## orthorhombic LiCu2FeAl2O6 (Cmc21)
ML-r2SCAN+U shifted to the HSE06 gap results
refractive index extrapolated to infinite wavelength: 2.06